Surrogate-model predictions

{"formula": "cubic YAg(100) on tetragonal Zn3P2(001)", "xc": "ML-r2SCAN+rVV10", "remark": "this method failed a lab check: work of separation", "ideal work of separation [J/m²]": 2.57}
{"formula": "orthorhombic CrB(010) on hexagonal Co(0001)", "xc": "ML-r2SCAN+rVV10", "ideal work of separation [J/m²]": 5.79}